Task: estimate the ML-r2SCAN+rVV10 result for cesium selenide (Cs2Se) in Fm-3m, No. 225.
Answer: centroid of the phonon DOS 66.8 cm-1

Q: What does ML-r²SCAN give for Zr3Cu2GeSbAu2 in P-62m, No. 189?
A: The centroid of the phonon DOS is 140 cm-1.

Task: estimate the ML-r²SCAN result for LiCdAu3(CN)6 in P312, No. 149.
Answer: centroid of the phonon DOS 487 cm-1

Task: estimate the ML-r2SCAN+U result for Tb2CrSbO7 in Imma, No. 74.
Answer: centroid of the phonon DOS 364 cm-1

Q: What does ML-r²SCAN give for CaCd7Sn8As8P8 in I-4, No. 82?
A: The centroid of the phonon DOS is 167 cm-1.

Task: estimate the ML-r²SCAN result for ScIn5Fe9O19 in P-3, No. 147.
Answer: centroid of the phonon DOS 315 cm-1

Q: What does ML-r2SCAN+rVV10 give for Ge5S6 in C2/m, No. 12?
A: The centroid of the phonon DOS is 169 cm-1.

Q: What does ML-r²SCAN give for Ru5O3 in Cmmm, No. 65?
A: The centroid of the phonon DOS is 291 cm-1.

Q: What does ML-r²SCAN give for YThAu2AlSn in P-4m2, No. 115?
A: The centroid of the phonon DOS is 123 cm-1.

Task: estimate the ML-r²SCAN result for chromium antimonide (CrSb) in P6_3/mmc, No. 194.
Answer: centroid of the phonon DOS 162 cm-1

Q: What does ML-r²SCAN give for LaLuO3 in Pnma?
A: The centroid of the phonon DOS is 274 cm-1.

Q: What does ML-r2SCAN+rVV10 give for La4N2S3 in C2/m, No. 12?
A: The centroid of the phonon DOS is 214 cm-1.